Machine-learning estimates, not calculations

α-Al2O3, Si at a site normally held by Al adjacent to Be occupying one Al site by ML-estimated HSE06 (remark: shallow levels aren't counted) → +1/0 level relative to the VBM 0.78 eV